| compound | method | remark | effective work function [eV] |
|---|---|---|---|
| crystalline Ti3YC4 on amorphous ZrO2 | ML-r2SCAN | a learned potential made the glass; this method failed a lab check | 3.60 |
| Au3Zr on amorphous ZrO2 with 7 O/nm² between them | ML-r2SCAN | a learned potential made the glass; this method failed a lab check | 4.65 |